Estimates for ideal, clean interfaces

According to ML-estimated r²SCAN+rVV10, Fd-3m Pd13Te3(100) on Fm-3m LaSb(100) has a work of separation of 2.37 J/m².
According to ML-estimated r²SCAN+rVV10, TiO$_{2}$(110) [P4$_{2}$/mnm]/cubic KBr(110) has a work of separation of 0.61 J/m².
According to ML-estimated r²SCAN+rVV10, P63/mmc WS2(0001) on P-3m1 Mg3Sb2(0001) has a work of separation of 0.48 J/m².
According to ML-estimated r²SCAN+rVV10, P3121 IrGe4(0001) on R-3m Bi2Te2S(0001) (remark: this method failed a lab check: work of separation) has a work of separation of 0.52 J/m².
At the ML-estimated r²SCAN+rVV10 level, monoclinic ZrTe$_{3}$(001)/tetragonal Ta$_{3}$B$_{2}$(100) shows a work of separation of 2.29 J/m².
At the ML-estimated r²SCAN+rVV10 level, P42/mnm FeGa3(111) on R-3m SmSI(0001) shows a work of separation of 0.43 J/m².
At the ML-estimated r²SCAN+rVV10 level, hexagonal Dy(10$\bar{1}$1)/cubic Mg$_{2}$Ge(110) (remark: this method failed a lab check: work of separation) shows a work of separation of 1.81 J/m².
According to ML-estimated r²SCAN+rVV10, cubic ErMg(100)/cubic NbC(100) has a work of separation of 2.52 J/m².
At the ML-estimated r²SCAN+rVV10 level, hexagonal WC(11$\bar{2}$0)/cubic CoGa(110) shows a work of separation of 3.89 J/m².
At the ML-estimated r²SCAN+rVV10 level, rhombohedral B$_{6}$P(10$\bar{1}$1)/monoclinic LuTaO$_{4}$(010) shows a work of separation of 2 J/m².
According to ML-estimated r²SCAN+rVV10, cubic Al(100)/rhombohedral NaHoS$_{2}$(10$\bar{1}$4) (remark: this method failed a lab check: work of separation) has a work of separation of 0.81 J/m².
According to ML-estimated r²SCAN+rVV10, tetragonal CrO$_{2}$(110)/trigonal HfS$_{2}$(0001) (remark: this method failed a lab check: work of separation) has a work of separation of 0.51 J/m².
At the ML-estimated r²SCAN+rVV10 level, rhombohedral LaCuO$_{3}$(01$\bar{1}$2)/cubic CsF(100) (remark: this method failed a lab check: work of separation) shows a work of separation of 0.44 J/m².
According to ML-estimated r²SCAN+rVV10, rhombohedral Y$_{2}$C(10$\bar{1}$4)/tetragonal MoSi$_{2}$(001) has a work of separation of 3.11 J/m².
At the ML-estimated r²SCAN+rVV10 level, cubic Fe$_{3}$Al(100)/rhombohedral RbHoS$_{2}$(0001) (remark: this method failed a lab check: work of separation) shows a work of separation of 0.29 J/m².
At the ML-estimated r²SCAN+rVV10 level, Fm-3m Th(111) on Fm-3m ThO2(111) (remark: this method failed a lab check: work of separation) shows a work of separation of 1.24 J/m².
According to ML-estimated r²SCAN+rVV10, Pnnm Pd2B(010) on R-3c TeO3(10-11) (remark: this method failed a lab check: work of separation) has a work of separation of 3.78 J/m².
According to ML-estimated r²SCAN+rVV10, orthorhombic IrGe(011)/cubic LiZn(111) has a work of separation of 2.29 J/m².
At the ML-estimated r²SCAN+rVV10 level, C2/m Zn2V2O7(021) on Ia-3 Y2O3(110) shows a work of separation of 0.87 J/m².
According to ML-estimated r²SCAN+rVV10, Ibam SiS2(010) on I4/mmm Ca2ZnN2(001) has a work of separation of 0.29 J/m².
At the ML-estimated r²SCAN+rVV10 level, Pa-3 PtP2(110) on P-4m2 InGaP2(100) [zincblende (110)] shows a work of separation of 1.95 J/m².
At the ML-estimated r²SCAN+rVV10 level, the Cu(111)/Ti-ended Ti$_{2}$SnC(0001) interface (remark: this method has passed no lab check, and failed one on pairs that react) shows a work of separation of 4.16 J/m².
At the ML-estimated r²SCAN+rVV10 level, cubic ScNi$_{2}$(111)/cubic Ge(111) (remark: this method failed a lab check: work of separation) shows a work of separation of 2.77 J/m².
At the ML-estimated r²SCAN+rVV10 level, Cmc21 WP2(021) on P63mc GaN(10-10) (remark: this method failed a lab check: work of separation) shows a work of separation of 1.82 J/m².